Estimates, from a fitted model

# ML-estimated Debye temperature θ_D [K]
Rh2SmAs2: 300
NiGaSn: 300
Sr0.94Fe0.8Ru3.2Sb12.08: 270
Ce1.8Pr0.2C2.946 (I-43d): 340
Ni9Fe3Zr: 410
La0.7Gd0.3: 150
NdNaIn4Se8: 190
RuO3: 440